Formula	Space group	System	Method	Remark	Result
non-crystalline 47.2SiO$_{2}$·34.8TiO$_{2}$·12.4B$_{2}$O$_{3}$·5.6SrO	-	-	ML-r2SCAN+rVV10	a learned potential made the glass	E-modulus 59 GPa
Ba2TaP3	C2/c	Ba and Ta on each other's sites, charge: 0	ML-r2SCAN	-	E$_{f}$ (close antisite pair) 3.74 eV
Cu3CoS4	I-42m	-	ML-r2SCAN	-	bulk modulus K 89 GPa
Y$_{12}$Sc$_{6}$Te$_{9}$AsP$_{6}$C$_{2}$	C2/m, #12	-	ML-r2SCAN	-	modulus of rigidity 52 GPa
Zr$_{6}$Mn$_{2}$V$_{3}$Co$_{6}$As$_{16}$Pd$_{20}$	Pc, #7	-	ML-r2SCAN	-	estimated E$_{g}$ 0.00 eV
Li7Hf9Mg6Si3N22	C2221	-	ML-HSE06	-	estimated E$_{g}$ 0.00 eV
Hg$_{x}$Mg$_{1-x}$S (x = 0.1875)/ZnSe$_{1-x}$Te$_{x}$ (x = 0.1875) heterojunction on a (001) Hg$_{0.125}$Mg$_{0.875}$S substrate	-	-	ML-HSE06 + SOC	this method failed a lab check	valence band step from ZnSe$_{0.8125}$Te$_{0.1875}$ to Hg$_{0.1875}$Mg$_{0.8125}$S -1.44 eV
FeZn13 on GaN(10-10)	-	-	ML-r2SCAN with HSE06 band edges	this method failed a lab check	n-type Schottky barrier height 1.22 eV
film of zirconium(0001) on monoclinic tungsten trioxide-type tungsten trioxide (001)	-	-	ML-r2SCAN+rVV10	this method failed a lab check	work of separation 3.73 J/m2
Sr$_{3}$Sc$_{2}$O$_{6}$	I4/mmm, #139	oxygen vacancy diffusion, ion charge: -2, path: the easiest	ML-HSE06 on a learned potential's paths	-	diffusion energy barrier 0.58 eV
ScSbSe$_{3}$	P2$_{1}$/m, #11	-	ML-r2SCAN and r2SCAN+rVV10	-	high-frequency relative permittivity 9.7
LaMn (100)	Pm-3m, #221	-	ML-r2SCAN	-	workfunction 2.87 eV
Y$_{6}$Sc$_{2}$Pd$_{6}$Pb	I4mm, #107	-	ML-r2SCAN	-	E$_{f}$ -0.78 eV/atom
LaMn$_{2}$Ge$_{2}$	I4/mmm, #139	V$_\text{La}^{0}$, La-rich limit	ML-r2SCAN	-	defect formation enthalpy ΔH$_{f}$ 4.13 eV
non-crystalline 79.6TiO$_{2}$·10.5Nb$_{2}$O$_{5}$·9.9SiO$_{2}$	-	-	ML-r2SCAN+rVV10	a learned potential made the glass	energy of formation ΔE$_{f}$ -3.16 eV/atom
CsAg5S4	P21	(101) surface	ML-r2SCAN	-	surface energy 0.26 J/m2
ThCa$_{2}$B$_{2}$	I4/mmm, #139	-	ML-r2SCAN	-	estimated E$_{g}$ 0.00 eV
Ti$_{2}$PdC	P6$_{3}$/mmc, #194	-	ML-r2SCAN	-	ω$_{p}$ 3.77 eV
In$_{3}$Hf/amorphous zirconia interface, with 7 O/nm² at the interface	-	-	ML-r2SCAN	a learned potential made the glass	unrelaxed work of adhesion 3.41 J/m2
lead iodide monolayer/lead(111) interface	-	-	ML-r2SCAN+rVV10 with HSE06 band edges	this method failed a lab check	n-type Schottky barrier height -0.30 eV
CrMoGdGe$_{6}$	I4/mcm, #140	-	ML-HSE06	-	estimated E$_{g}$ 0.00 eV
non-crystalline 55.6La$_{2}$O$_{3}$·38.7ZrO$_{2}$·5.6Nb$_{2}$O$_{5}$	-	-	ML-r2SCAN with HSE06's shift	a learned potential made the glass; this method failed a lab check	estimated optical band gap E$_{g}$ from the Tauc plot 4.82 eV
non-crystalline Ge$_{30}$As$_{32}$S$_{38}$	-	-	ML-r2SCAN with HSE06's shift	a learned potential made the glass; this method failed a lab check	estimated optical band gap E$_{g}$ from the Tauc plot 1.21 eV
amorphous Hf37Te33Zr30 oxide	-	-	ML-r2SCAN+rVV10	a learned potential made the glass	mass density (ρ) 6.66 g/cm^3
Ba$_{2}$Nb$_{5}$Si$_{3}$SnIr$_{4}$Pt$_{5}$	P4mm, #99	-	ML-r2SCAN	-	bulk modulus K 112 GPa
non-crystalline Ge$_{38}$Sb$_{13}$S$_{49}$	-	-	ML-r2SCAN+rVV10	a learned potential made the glass	mass density (ρ) 3.88 g/cm^3
β-Al$_{0.75}$In$_{0.5}$Ga$_{0.75}$O$_{3}$/β-(In$_{x}$Ga$_{1-x}$)$_{2}$O$_{3}$ (x = 0.125) heterojunction on a (010) β-Ga$_{2}$O$_{3}$ substrate	-	-	an ML model of a dielectric-dependent hybrid + SOC	this method failed a lab check	valence band step from β-In$_{0.25}$Ga$_{1.75}$O$_{3}$ to β-Al$_{0.75}$In$_{0.5}$Ga$_{0.75}$O$_{3}$ 0.08 eV
YbSn$_{2}$Sb$_{2}$	P2$_{1}$/m, #11	-	ML-HSE06	-	estimated E$_{g}$ 0.00 eV
MgNi$_{5}$As$_{2}$	Immm, #71	-	ML-r2SCAN	-	E$_{f}$ -0.25 eV/atom
AgBiTi$_{2}$O$_{6}$	R3, #146	-	ML-r2SCAN	-	static dielectric constant ε$_{0}$ 53.6
Mg$_{8}$Ge$_{4}$PdRh$_{3}$	Pna2$_{1}$, #33	V$_\text{Pd}^{0}$, Pd-rich limit	ML-r2SCAN	-	defect formation enthalpy ΔH$_{f}$ 1.93 eV
ZnHfTiO$_{5}$	Pmma, #51	Cl$_\text{O}$, at the defect's most favorable μ limit	ML-r2SCAN with HSE06 band edges	further charges may be stable	defect formation energy E^f for a mid-gap Fermi level 0.20 eV